These calculated values have been blurred a little, so none is exact

1. 4H-silicon carbide in #186, (Mg_Si + Be_Si) complex: approximate HSE06 (remark: Be_Si–Mg_Si(-4) may not be converged) (3−/4−) defect level above the top of the valence band 2.4 eV
2. IGZO in #10, (Hᵢ + V_O) complex, an ordered alloy: approximate HSE06 (remark: v_O–H_i(+3) may not be converged) (3+/1+) defect level above the top of the valence band 2.13 eV